Estimates, from a fitted model

Table. ML-estimated hardness H [GPa].
TiV₂ = 4.0
Er₃Fe₅O₁₂ = 11
Ru0.3Hf0.7C = 18
KSi₂BSe₂S₄ = 2.9
CaYAgS₃ = 2.2
In2Nb = 3.2
Ag3IO = 0.9
As5Li3N9 = 7.4
HfTaCoC₃ = 16
FeSmCuS₃ = 2.7
HfCdFe₂ (Fm3̄m, #225) = 5.9
BaZrN₂O₈ = 1.9
YRe2 = 9
In₄Pt₂Rh₆Ti₃Y = 6.3
Ti₃C₂Y = 9
Si₂₂H₁₃ = 4.7